Estimates, from a fitted model

# ML-estimated bulk modulus B [GPa]; ML-estimated Debye temperature θ_D [kelvin]; ML-estimated melting temperature [K]; ML-estimated total thermal conductivity [W/(m K)]; ML-estimated volume per atom [Å³/atom]
MnPTe3: 28.4 161 934 3.4 28.6
LaN6: 47.8 300 867 3.1 14.62
Cu2.55NNi0.45O0.396: 128 294 1209 2.7 11.60
PbBO2I: 33.6 174 951 1.1 20.4
LaTi2Al9: 92 517 1651 17 17.85
SrReH9: 26.5 317 671 2.2 9.66
CoBi2O4: 57 235 1264 1.9 15.21
RbCa4As3: 29.8 222 1588 2.1 31.7